# Values estimated by a neural network for materials that may not exist (not first-principles results)

ML-r2SCAN+rVV10 gives Pnma BaCO3(101) on I41/a BaAu2O4(110) an interfacial dipole energy of -1.5 eV.

ML-DFT (r2SCAN) gives ordered PtTe0.5Se0.5 [R3m] a figure of merit ρλ along the optimal transport axis of 10 ×10⁻¹⁶ Ω m².

ML-r2SCAN+rVV10 gives NaCuCr2 [P21/m] a volumetric mass density of 4.7 g/cc.

ML-DFT (r2SCAN) gives Na3LaU2BP9N6 [C2/m] a gap to the next-higher conduction band of 0.0 eV.